Machine-learning estimates, not calculations

Within ML-predicted r2SCAN+rVV10, Fd-3m Ge(110) on Pnma SrZrO3(010) is found to have a work of separation of 0.93 J/m². Within ML-predicted r2SCAN+rVV10, Os(0001)/Sr-terminated SrZrO₃(010) (remark: this method failed a lab check: a work of adhesion's change between two substrates) is found to have a work of separation of 0.99 J/m². Within ML-predicted r2SCAN+rVV10, P6/mmm YSi2(11-20) on Pbam Pb3O4(110) (remark: this method failed a lab check: work of separation) is found to have a work of separation of 1.04 J/m². Within ML-predicted r2SCAN+rVV10, an YCu₅(11-21)/PaIr₃(100) junction is found to have a work of separation of 4.31 J/m². Within ML-predicted r2SCAN+rVV10, a LaLuO₃(100)/cubic CdS(110) junction is found to have a work of separation of 1.15 J/m². Within ML-predicted r2SCAN+rVV10, a hexagonal CdSe(10-10)/KLaTe₂(10-11) junction is found to have a work of separation of 0.38 J/m². Within ML-predicted r2SCAN+rVV10, a Li(111)/WC(10-10) junction is found to have a work of separation of 2.93 J/m². a BiOBr(001)/Na₂O(110) junction was studied in ML-predicted r2SCAN+rVV10, where its work of separation equals 0.34 J/m².